Surrogate-model predictions

compound  theory  remark  work of separation W_sep [J m⁻²]
hexagonal yttrium diboride (10-10)/tetragonal yttrium disilicide (001) interface  ML-estimated r2SCAN+rVV10  -  3.45
tetragonal titanium aluminide (110)/monoclinic alumina(100) interface  ML-estimated r2SCAN+rVV10  this method failed a lab check: work of separation  0.99
Heusler Co2MnGe(110)/trigonal tin diselenide (0001) interface  ML-estimated r2SCAN+rVV10  this method failed a lab check: work of separation  1.61
Pm-3m LaSn3(111) on Fm-3m Li2O(111)  ML-estimated r2SCAN+rVV10  this method failed a lab check: work of separation  0.48
fcc nickel(110)/rhombohedral Pt2Te3(0001) interface  ML-estimated r2SCAN+rVV10  -  2.18
CsCl-type NdCd(111)/rhombohedral Ti5Al2C3(0001) interface  ML-estimated r2SCAN+rVV10  -  3.02
α-Ga(111)/cubic barium zirconate (110) interface  ML-estimated r2SCAN+rVV10  this method failed a lab check: work of separation  1.26
tetragonal Cr5B3(101)/cubic gallium arsenide (100) interface  ML-estimated r2SCAN+rVV10  this method failed a lab check: work of separation  3.36
Fd-3m Ti2C(110) on Pnma YF3(010)  ML-estimated r2SCAN+rVV10  this method failed a lab check: work of separation  0.96
ZrSi2-type hafnium digermanide (001)/cubic scandium antimonide (100) interface  ML-estimated r2SCAN+rVV10  -  1.23
I-4 Cu2ZnGeTe4(001) on P42/nmc HgI2(001)  ML-estimated r2SCAN+rVV10  -  0.28
ilmenite-type calcium stannate (10-14)/orthorhombic Bi2GeO5(110) interface  ML-estimated r2SCAN+rVV10  -  1.41